Q: What does an ML model of the study of a defect (r²SCAN, against HSE06's band edges) give for interstitial carbon in scandium pyrosilicate (Fd-3m) (remark: further charges may be stable)?
A: The mid-gap defect formation energy in the most favourable chemical-potential limit is 6.47 eV.

Task: estimate the ML-r²SCAN with HSE06 band edges result for a zirconium self-interstitial in zirconium(IV) silicate (I41/amd) (in the growth that favours it most) (remark: further charges may be stable).
Answer: E_form (EF at midgap) 4.00 eV

Task: estimate the ML-r²SCAN with HSE06 band edges result for Mn on V's site in Ca12V7TcO32 (P1) (in the growth that favours it most) (remark: further charges may be stable).
Answer: E_form (EF at midgap) 1.04 eV

Task: estimate the ML model of the study of a defect (r²SCAN, against HSE06's band edges) result for interstitial bromine in kesterite Cu2BeSnSe4 (remark: further charges may be stable).
Answer: mid-gap defect formation energy in the most favourable chemical-potential limit 3.38 eV

Q: What does an ML model of the study of a defect (r²SCAN+rVV10, against HSE06's band edges) give for zirconium at the hydrogen position in Na4TeH4Se2S (Pmc21) (remark: further charges may be stable)?
A: The mid-gap defect formation energy in the most favourable chemical-potential limit is 4.32 eV.

Q: What does an ML model of the study of a defect (r²SCAN, against HSE06's band edges) give for F on O's site in YOBr (P4/nmm) (remark: further charges may be stable)?
A: The mid-gap defect formation energy in the most favourable chemical-potential limit is -1.56 eV.

Task: estimate the ML model of the study of a defect (r²SCAN, against HSE06's band edges) result for interstitial hydrogen in In4GeS4 (Pa-3) (remark: further charges may be stable).
Answer: mid-gap defect formation energy in the most favourable chemical-potential limit 0.75 eV

Q: What does ML-r²SCAN with HSE06 band edges give for interstitial iron in InGaP2 (I-42d) (in the growth that favours it most) (remark: further charges may be stable)?
A: The E_form (EF at midgap) is 2.54 eV.

Task: estimate the ML-r²SCAN with HSE06 band edges result for scandium at the zinc position in CZSiS (I-42m) (in the growth that favours it most) (remark: further charges may be stable).
Answer: E_form (EF at midgap) 1.46 eV

Q: What does an ML model of the study of a defect (r²SCAN+rVV10, against HSE06's band edges) give for titanium at the nickel position in Cs2NiO2 (P-1) (remark: further charges may be stable)?
A: The mid-gap defect formation energy in the most favourable chemical-potential limit is 2.63 eV.

Task: estimate the ML model of the study of a defect (r²SCAN+rVV10, against HSE06's band edges) result for interstitial H in Hg2CdTe3 (Cc) (remark: further charges may be stable).
Answer: mid-gap defect formation energy in the most favourable chemical-potential limit 1.34 eV

Q: What does an ML model of the study of a defect (r²SCAN, against HSE06's band edges) give for arsenic at the oxygen position in titanium(IV) oxide (Pca21) (remark: further charges may be stable)?
A: The mid-gap defect formation energy in the most favourable chemical-potential limit is 2.44 eV.

Task: estimate the ML model of the study of a defect (r²SCAN, against HSE06's band edges) result for erbium at the yttrium position in yttrium(III) fluoride (P-3c1) (remark: further charges may be stable).
Answer: mid-gap defect formation energy in the most favourable chemical-potential limit -0.03 eV

Q: What does an ML model of the study of a defect (r²SCAN, against HSE06's band edges) give for manganese at the indium position in diindium trioxide (Ia-3) (remark: further charges may be stable)?
A: The mid-gap defect formation energy in the most favourable chemical-potential limit is -0.18 eV.

Task: estimate the ML model of the study of a defect (r²SCAN, against HSE06's band edges, with one trapped carrier's self-interaction removed) result for interstitial Cs in Ga4TiO8 (C2/m) (remark: further charges may be stable).
Answer: mid-gap defect formation energy in the most favourable chemical-potential limit 1.49 eV

Task: estimate the ML-r²SCAN with HSE06 band edges result for Be vacancy in Be3Ga2Si3O12 (Ia-3d) (in the growth that favours it most) (remark: further charges may be stable).
Answer: E_form (EF at midgap) 1.73 eV